BiCa2SbO6 (#146) / ML-DFT (r2SCAN) / hole effective mass: 2.7 mₑ
Na2NpS3 (#12) / ML-r2SCAN+rVV10 / hole effective mass: 12 mₑ